To the reader: each result here is what a machine-learned model estimates the named functional would give, not a calculation or measurement. Some random noise has been added.

System: a defect pair of a Ge substitutional on Si and a Mn substitutional on Si in zircon-type ZrSiO₄; functional: ML-estimated HSE06; pairing energy (positive if bound) for neutral defects: about 0.5 eV.
The predicted binding energy (positive if they attract) (between neutral defects) for a substitutional hydrogen impurity at the oxygen site complexed with an interstitial platinum atom in HfZrO4 (Pc, #7, ordered alloy phase), using ML-estimated HSE06, is 4.88 eV.
The ML-estimated HSE06 value of the E<sub>b</sub> (positive means attraction) for neutral pair from neutral constituents for the Bi<sub>N</sub>–Si<sub>N</sub> pair in h-boron nitride is 1.4 eV.
Property: complex binding energy for neutral pair from neutral constituents (energy cost of separating the pair); system: the complex formed by a N vacancy and a substitutional Cl impurity at the N site in wurtzite aluminium nitride (#186); ML-estimated HSE06 value: about 1.6 eV.
